Estimated by a model fitted to DFT

1. wurtzite aluminium nitride, H–Na complex (H_i–Na_Al): ML-HSE06 (remark: shallow levels aren't counted) (3−/−) transition level below the conduction band 0.79 eV
2. HfO2 (space group Pca21), In on Hf's site next to a vacancy of Hf: ML-predicted HSE06 (remark: shallow levels aren't counted) (2−/−) double acceptor level below the conduction band 4.21 eV